Machine-learning estimates, not calculations

surrogate r2SCAN+rVV10 run on LuIr₂ (110) on a dicopper tin trisulfide (010) substrate (remark: this method failed a lab check: work of separation) finished: interface separation energy = 2.96 J m⁻²
surrogate r2SCAN+rVV10 run on I4/mcm Nb5Si3(101) on Pm-3m LiTl(111) finished: interface separation energy = 1.97 J m⁻²
surrogate r2SCAN+rVV10 run on KHgF₃ (110) on a cubic carbon (111) substrate finished: interface separation energy = 2.23 J m⁻²
surrogate r2SCAN+rVV10 run on scandium monoselenide (100) on a titanium monosilicide (110) substrate finished: interface separation energy = 1.36 J m⁻²
surrogate r2SCAN+rVV10 run on BaMoO₃ (100) on a CZTSe (100) substrate (remark: this method failed a lab check: work of separation) finished: interface separation energy = 1.15 J m⁻²
surrogate r2SCAN+rVV10 run on niobium diarsenide (201̄) on a CaIn₂P₂ (0001) substrate (remark: this method failed a lab check: work of separation) finished: interface separation energy = 1.88 J m⁻²
surrogate r2SCAN+rVV10 run on corundum-structured indium oxide (0001)/gold (111) interface (remark: this method failed a lab check: a work of adhesion's change between two substrates) finished: work of interfacial separation per unit area = 1.16 J m⁻²
surrogate r2SCAN+rVV10 run on I-42d CuInTe2(110) on P3121 Te(10-10) finished: interface separation energy = 0.46 J m⁻²
surrogate r2SCAN+rVV10 run on LuMg (100) on a Nb₃Au (111) substrate finished: interface separation energy = 3.3 J m⁻²
surrogate r2SCAN+rVV10 run on Fd-3m LaPt2(110) on R-3m RbLaO2(10-14) (remark: this method failed a lab check: work of separation) finished: interface separation energy = 1.04 J m⁻²
surrogate r2SCAN+rVV10 run on Ti₂GaC (0001) on a hexagonal gallium nitride (101̄0) substrate (remark: this method failed a lab check: work of separation) finished: interface separation energy = 4.04 J m⁻²
surrogate r2SCAN+rVV10 run on Ca(001) on Al-ended Ti2AlN(0001) (211 MAX structure) (remark: this method has passed no lab check, and failed one on pairs that react) finished: work of interfacial separation per unit area = 1.57 J m⁻²
surrogate r2SCAN+rVV10 run on P-62m Pt2Ge(10-10) on P213 PtAl(100) finished: interface separation energy = 3.07 J m⁻²
surrogate r2SCAN+rVV10 run on indium monosulfide (100) on a CaCd₂Sb₂ (0001) substrate finished: interface separation energy = 0.44 J m⁻²
surrogate r2SCAN+rVV10 run on YAg (110) on a zirconium disulfide (0001) substrate (remark: this method failed a lab check: work of separation) finished: interface separation energy = 1.76 J m⁻²
surrogate r2SCAN+rVV10 run on R-3m Ti8C5(01-12) on P63mc CdS(10-10) (remark: this method failed a lab check: work of separation) finished: interface separation energy = 1.6 J m⁻²